This document contains no calculations or measurements, only machine-learned estimates of what each named method would give. Some random noise has been added.

For the pair binding strength (energy by which the neutral pair lies below its separate neutral constituents) of the 1NN complex of a single Pt atom replacing Ge with Fe occupying one Ge site in SiGe, ordered as zinc blende (the real alloy is random), ML-estimated HSE06 yields 0.18 eV.
The ML-estimated HSE06 data give the defect-pair binding energy (all species neutral, positive for attraction) for a defect pair in SiGe, ordered as zinc blende (the real alloy is random) with S substituting for Ge next to Ta occupying one Si site as 1.5 eV.
Going by ML-estimated HSE06, the defect binding energy (pair and separate parts all uncharged, positive means bound) for Te on the Si sublattice immediately neighbouring a single Pt interstitial in Si (Fd-3m) should be 0.88 eV.
Modelling one La atom in place of a host Si atom and a single Re atom replacing Si in adjacent positions in the SiGe, ordered as zinc blende (the real alloy is random) lattice (remark: all defects neutral) with ML-estimated HSE06, one finds that the binding energy is 1.10 eV.
Our ML-estimated HSE06 estimate of the defect binding energy (pair and separate parts all uncharged, positive means bound) for Sb on the Si sublattice and the B interstitial in adjacent positions in the SiGe (F-43m) lattice is 0.69 eV.
In the case of SiGe, ordered as zinc blende (the real alloy is random) containing Sb at a site normally held by Si and substitutional Se on the Si site as nearest neighbours, the defect-pair binding energy (all species neutral, positive for attraction) from ML-estimated HSE06 is about 0.46 eV.
Evaluating the binding energy (drop in energy from two distant neutral defects to one neutral pair) for the first-neighbour pair formed by a single Pd interstitial and an extra C atom between lattice sites in silicon with ML-estimated HSE06 gives about 1.5 eV.
If you need the sequential binding energy (energy with which the preformed neutral cluster holds one further neutral interstitial) for the defect in germanium made by adding one N atom in an interstitial position to a vacancy with three Se on neighbouring lattice sites, ML-estimated HSE06 gives 1.3 eV.
As for the vacancy-centred S3V cluster in Ge (Fd-3m) with interstitial Co attached, the interstitial binding energy (relative to the existing neutral cluster and a distant neutral interstitial, positive if bound) with ML-estimated HSE06 comes out at 1.75 eV.
Estimated neutral binding energy (referenced to the two isolated neutral defects, positive if pairing is favoured) for the nearest-neighbour pair of La substituting for Si and a single vacancy in Si (ML-estimated HSE06): 3.7 eV.
